These calculated values have been blurred a little, so none is exact

Within approximate hybrid DFT (HSE06), an indium dopant on a gallium site paired with a cadmium dopant on a gallium site in wurtzite GaN (No. 186) is found to have a (0/-1) acceptor level above the valence band of 0.19 eV.
Fluorine at an interstitial site paired with a titanium dopant on a hafnium site in monoclinic HfO$_2$ (No. 14) was studied in approximate hybrid DFT (HSE06) (remark: Ti_Hf–F_i can rearrange into a lower defect), where its (-2/-3) triple acceptor level above the valence band equals 4.96 eV.
Within approximate hybrid DFT (HSE06), a phosphorus dopant on a silicon site paired with a carbon dopant on a nitrogen site in beta-Si$_3$N$_4$ is found to have a (0/-2) transition level above the valence band of 4.71 eV.
A vacant carbon site paired with a magnesium dopant on a silicon site in 4H-SiC was studied in approximate hybrid DFT (HSE06), where its (0/-1) acceptor level above the valence band equals 2.47 eV.
Al on Si's site next to Mg on Si's site in α-quartz SiO2 (P3221) was studied in approximate hybrid DFT (HSE06), where its (-1/-2) double acceptor level above the valence band equals 3.43 eV.
An oxygen self-interstitial paired with a hafnium dopant on a zirconium site in monoclinic ZrO$_2$ was studied in approximate hybrid DFT (HSE06), where its (0/-2) transition level above the valence band equals 2.88 eV.
A zinc dopant on an aluminum site in wurtzite AlN (No. 186) was studied in approximate hybrid DFT (HSE06), where its (0/-1) acceptor level above the valence band equals 0.5 eV.